Estimates, from a fitted model

# ML-estimated atomic volume [Å^3]; ML-estimated Debye characteristic temperature [K]; ML-estimated heat conductivity [W/(m K)]
GaCsSi2O6, 15.66 389 2.7
CaCu2B2O6, 11.34 428 4.7
Na3HPtBr2F2O6, 14.24 251 1.0
Hg4Ga2CdS8, 23.5 185 0.67
Ga10GeSr0.05Pb2.95O20, 13.11 373 2.2
CaMgTaO4F, 12.49 437 2.3
Zr2K5Si2PO13, 14.66 459 1.7
HoCs6B3O9, 19.95 215 0.9
VTlI6, 38.6 99.3 0.42
Be6Te3I2O12, 14.62 327 2.7
Tb4Hf, 29.8 175 9
Sc2CoSe4, 22.4 268 2.2
Nb2La3O6, 14.83 369 7.2
SrNdLiH2S2, 17.21 358 1.8
Mo5V9Cs2O33, 14.19 345 2.0
In2BaTe4, 37.3 152 0.75